Machine-learning estimates, not calculations

According to surrogate hybrid DFT (HSE06), F on O's site next to interstitial Co in tetragonal SrTiO3 [I4/mcm] has a pair binding energy (> 0 is attractive) for neutral pair from neutral constituents of -0.03 eV.

According to ML-predicted hybrid DFT (HSE06), a complex of a boron-on-hafnium substitution and an interstitial vanadium atom in ferroelectric orthorhombic HfO2 (remark: shallow levels aren't counted) has an E_c − ε(+2/+4) of 5.58 eV.

According to ML-hybrid DFT (HSE06), the lutetium-tungsten pair (Lu_In–W_In) in c-In2O3 has a pair binding energy (> 0 is attractive) for (Lu_In–W_In)^+3 from Lu_In^0 + W_In^+3 of 0.1 eV.

At the ML-hybrid DFT (HSE06) level, the indium-magnesium pair (In_Si–Mg_Si) in 4H-SiC shows a pair binding energy (> 0 is attractive) for (In_Si–Mg_Si)^+1 from In_Si^0 + Mg_Si^+1 of 0.15 eV.

At the ML-estimated hybrid DFT (HSE06) level, the arsenic-carbon pair (As_O–C_O) in rutile SnO2 [P4_2/mnm] shows a pair binding energy (> 0 is attractive) for neutral pair from neutral constituents of 2.94 eV.

At the ML-estimated hybrid DFT (HSE06) level, interstitial Fe next to interstitial N in monoclinic ZrO2 [P21/c] shows a pair binding energy (> 0 is attractive) for (Fe_i–N_i)^+3 from Fe_i^+2 + N_i^+1 of 0.33 eV.

At the ML-predicted hybrid DFT (HSE06) level, the molybdenum-lithium pair (Mo_Al–Li_i) in sapphire (Al2O3) shows a pair binding energy (> 0 is attractive) for neutral pair from neutral constituents of 2.73 eV.

At the ML-predicted hybrid DFT (HSE06) level, the zirconium-cobalt pair (Zr_Si–Co_i) in orthorhombic Si2N2O [Cmc2_1] (remark: shallow levels aren't counted) shows an ε(-1/0) − E_v of 4.67 eV.

According to ML-estimated hybrid DFT (HSE06), a complex of an interstitial fluorine atom and an interstitial vanadium atom in diamond cubic Si (remark: shallow levels aren't counted) has an ε(0/+1) − E_v of 0.67 eV.

At the ML-predicted hybrid DFT (HSE06) level, the aluminum-cobalt pair (Al_Ge–Co_i) in diamond-cubic Ge [Fd-3m] shows a pair binding energy (> 0 is attractive) for n-type limit, E_F = E_c of 0.5 eV.

According to ML-hybrid DFT (HSE06), the carbon-vacancy pair (C_Se–Vac_W) in 2H-WSe2 has a pair binding energy (> 0 is attractive) for neutral pair from neutral constituents of 1.19 eV.

According to ML-estimated hybrid DFT (HSE06), the barium-carbon pair (Ba_Al–C_N) in wurtzite AlN [P6_3mc] (remark: shallow levels aren't counted) has an ε(-2/-1) − E_v of 3.52 eV.

At the estimated hybrid DFT (HSE06) level, Nb on B's site next to interstitial H in BN [F-43m] shows a pair binding energy (> 0 is attractive) for (Nb_B–H_i)^+3 from Nb_B^+2 + H_i^+1 of -0.6 eV.

At the estimated hybrid DFT (HSE06) level, F on Te's site next to Mo on Zn's site in ZnTe [F-43m] shows a pair binding energy (> 0 is attractive) for neutral pair from neutral constituents of 0.75 eV.

At the ML-estimated hybrid DFT (HSE06) level, the aluminum-selenium pair (Al_Ti–Se_O) in anatase TiO2 [I4_1/amd] shows a pair binding energy (> 0 is attractive) for (Al_Ti–Se_O)^+7 from Al_Ti^-1 + Se_O^+8 of 1.63 eV.

At the ML-predicted hybrid DFT (HSE06) level, Na on Ga's site next to interstitial F in wurtzite GaN [P63mc] (remark: shallow levels aren't counted) shows an ε(-3/-2) − E_v of 2.14 eV.

According to ML-predicted hybrid DFT (HSE06), the aluminum-strontium pair (Al_Ce–Sr_Ce) in cubic CeO2 has a pair binding energy (> 0 is attractive) for (Al_Ce–Sr_Ce)^+1 from Al_Ce^+1 + Sr_Ce^0 of 1.31 eV.

At the ML-predicted hybrid DFT (HSE06) level, interstitial vanadium diffusion in rutile GeO2 (net charge +5) shows a migration barrier of 1 eV.

At the ML-hybrid DFT (HSE06) level, the fluorine-sulfur pair (F_O–S_O) in alpha-quartz SiO2 shows a pair binding energy (> 0 is attractive) for neutral pair from neutral constituents of 0.53 eV.

According to surrogate hybrid DFT (HSE06), the iron-potassium pair (Fe_Ga–K_i) in monoclinic Ga2O3 has a pair binding energy (> 0 is attractive) for (Fe_Ga–K_i)^+1 from Fe_Ga^0 + K_i^+1 of 0.1 eV.

At the estimated hybrid DFT (HSE06) level, the copper-fluorine pair (Cu_In–F_P) in zinc-blende InP [F-43m] shows a pair binding energy (> 0 is attractive) for p-type limit, E_F = E_v of 1.2 eV.

According to ML-hybrid DFT (HSE06), Mg on Si's site next to interstitial Cr in beta-Si3N4 [P63/m] (remark: shallow levels aren't counted) has an ε(-2/-1) − E_v of 4.9 eV.

At the surrogate hybrid DFT (HSE06) level, the hydrogen-sodium pair (H_i–Na_i) in cubic C [Fd-3m] shows a pair binding energy (> 0 is attractive) for (H_i–Na_i)^0 from H_i^-1 + Na_i^+1 of 2.14 eV.

At the surrogate hybrid DFT (HSE06) level, Ge on La's site next to a vacancy of La in rhombohedral LaAlO3 [R-3c] shows a pair binding energy (> 0 is attractive) for neutral pair from neutral constituents of 4.1 eV.